| Formula | Symmetry | System | Theory | Remark | Result |
|---|---|---|---|---|---|
| LiSi2N3 | Cmc21 | - | ML-r2SCAN+rVV10 | - | estimated band gap 5.70 eV |
| Zn8Si4Ru15 | No. 7 | (010)-oriented surface | ML-r2SCAN | - | workfunction 4.65 eV |
| TiV2O4 | Fd-3m | - | ML-r2SCAN | - | average electron effective mass 4.3 m_0 |
| Ba5Bi3O | No. 140 | - | ML-r2SCAN | - | estimated band gap 0.00 eV |
| amorphous silicon aluminum titanium oxide (Al/(Si+Al+Ti) = 0.24, Ti/(Si+Al+Ti) = 0.13) | - | - | ML-r2SCAN | a learned potential made the glass | zero-frequency dielectric constant 5.44 |
| junction between AgNbO3 and LaScO3, pseudomorphic on KTaO3(001) | - | - | an ML model of a dielectric-dependent hybrid + spin-orbit coupling | this method failed a lab check | CBO (LaScO3 − AgNbO3) 3.18 eV |
| CuCoAuSe3 | No. 11 | - | ML-r2SCAN+rVV10 | - | shear modulus 21.2 GPa |
| AgGe2SbO7 | No. 12 | - | ML-r2SCAN, quasi-harmonic to first order | - | average linear CTE at 300 K (r2SCAN) 5.2 10⁻⁶/K |
| amorphous Pd59Sn26Ta15 oxide | - | - | ML-r2SCAN | a learned potential made the glass | zero-frequency dielectric constant 15.9 |
| a-Se-S-Si (40 at.% S and 7 at.% Si, balance Se) | - | - | ML-r2SCAN+rVV10 | a learned potential made the glass | formation energy -0.01 eV atom⁻¹ |
| Sr2BN | No. 63 | - | ML-HSE06 | - | estimated band gap 0.00 eV |
| HfO2–Sn3Ag interface | - | - | ML-r2SCAN | a learned potential made the glass; this method failed a lab check | WF_eff 4.23 eV |
| La2MgNb4Ge3 | No. 115 | (001)-oriented surface | ML-r2SCAN | - | workfunction 2.42 eV |
| yttrium arsenate | No. 141 | Cl replacing O (Cl_O) | ML-r2SCAN with HSE06 band edges | further charges may be stable | transition level ε(0/-) measured from the VBM 3.79 eV |
| a-SiTiON (34.4 at.% Si, 1.8 at.% Ti, 46.6 at.% O and 17.2 at.% N) | - | - | ML-r2SCAN+rVV10 | a learned potential made the glass | modulus of elasticity in tension 110 GPa |
| junction between β-Ga2O3 and β-Al0.25Ga1.75O3, pseudomorphic on β-Al0.5In0.5GaO3(−201) | - | - | an ML model of a dielectric-dependent hybrid + spin-orbit coupling | this method failed a lab check | VBO (β-Ga2O3 − β-Al0.25Ga1.75O3) 0.01 eV |